Surrogate-model predictions

crystal & theory & remark & work of separation [J/m²] \\
\hline
Ni(001)/TaSi2(10−11) & ML-r2SCAN+rVV10 & this method has passed no lab check, and failed one on pairs that react & 4.68 \\
Pb(111)/cubic TaN(100) interface & ML-r2SCAN+rVV10 & - & 1.14 \\
Fd-3m YIr2(110) on Fm-3m KBr(110) & ML-r2SCAN+rVV10 & this method failed a lab check: work of separation & 0.74 \\
Ag2O(100)/Sc2Si2O7(010) interface & ML-r2SCAN+rVV10 & - & 1.62 \\
MgBr2(0001)/Ge2Sb2Te5(0001) interface & ML-r2SCAN+rVV10 & - & 0.21 \\
P4/mmm MnPt(110) on P-4m2 AlGaAs2(100) [zincblende (110)] & ML-r2SCAN+rVV10 & this method failed a lab check: work of separation & 2.21 \\
Fd-3m ZnGa2O4(111) on Cm InGa3N4(010) [wurtzite (11-20)] & ML-r2SCAN+rVV10 & - & 2.12 \\
CaAl4O7(100)/trigonal La2O3(0001) interface & ML-r2SCAN+rVV10 & - & 1.35 \\